1. La2O3 (space group P-4m2): ML-r2SCAN hole effective mass 3.17 m0
2. AgSi2BP4 (space group I-42m): ML-r2SCAN hole effective mass 0.42 m0
3. CaPtP2O8 (space group P-3): ML-r2SCAN hole effective mass 3.6 m0
4. HfK2I6 (space group C2/m): ML-r2SCAN+rVV10 hole effective mass 1.20 m0
5. CsIOF4 (space group Pnma): ML-r2SCAN hole effective mass 17.3 m0
6. Ag2FeBr4 (space group I-42m): ML-r2SCAN+U hole effective mass 4.1 m0
7. N6H24Zn6RhF21 (space group R-3): ML-r2SCAN+rVV10 hole effective mass 18.4 m0
8. MnZn2Se3 (space group Cc): ML-r2SCAN hole effective mass 1.15 m0
9. Au3Pb2Co3Pa2F30 (space group C2/m): ML-r2SCAN hole effective mass 11.3 m0
10. SrAg2SnSeS3 (space group P1): ML-r2SCAN+rVV10 hole effective mass 0.42 m0
11. Ti17O24N6 (space group C2): ML-r2SCAN+U hole effective mass 12.3 m0
12. CsC6OF5·2H2O (space group C2/c): ML-r2SCAN+rVV10 hole effective mass 7.8 m0